Estimates for ideal, clean interfaces

- interface between Zn(0001) and C(110) (diamond type): estimated r2SCAN+rVV10 (remark: this method failed its lab check) reversible work per unit area to separate the interface into two free surfaces 2.5 J/m^2
- Pm-3m YbIn(111) with an I4/mmm SrGa4(112) overlayer: estimated r2SCAN+rVV10 work per unit area to separate the interface into two free surfaces 1.67 J/m^2